# Surrogate-model predictions for known or invented materials (not calculations)

Ge₂Ir (space group C2/m) / ML-r2SCAN / log moment slope with log volume 1.5